Crystal	Functional	Remark	Work of separation [J/m²]
bilayer PbBi2Se4	ML-r2SCAN+rVV10	this method failed a lab check	0.29
bilayer BaGeTe3	ML-r2SCAN+rVV10	this method failed a lab check	0.31
2L-FeO(OH)	ML-r2SCAN+rVV10	this method failed a lab check	0.91
2L-TcTe2	ML-r2SCAN+rVV10	this method failed a lab check	0.33
bilayer HfNI	ML-r2SCAN+rVV10	this method failed a lab check	0.28
bilayer CuInAs2Se6	ML-r2SCAN+rVV10	this method failed a lab check	0.29
2L-TiVTe4	ML-r2SCAN+rVV10	this method failed a lab check	0.36
2L-CdTl2Se4	ML-r2SCAN+rVV10	this method failed a lab check	0.32
bilayer CoSb2O3Br2	ML-r2SCAN+rVV10	this method failed a lab check	0.25
2L-FeTeS	ML-r2SCAN+rVV10	this method failed a lab check	0.45
bilayer Zr3Se2	ML-r2SCAN+rVV10	this method failed a lab check	0.45
bilayer NiTeO3	ML-r2SCAN+rVV10	this method failed a lab check	0.45
bilayer CoBr3	ML-r2SCAN+rVV10	this method failed a lab check	0.22
bilayer Td-NbTe2	ML-r2SCAN+rVV10	this method failed a lab check	0.45
2L-Cr2Te2Se	ML-r2SCAN+rVV10	this method failed a lab check	0.36
2L-SbOsS4	ML-r2SCAN+rVV10	this method failed a lab check	0.36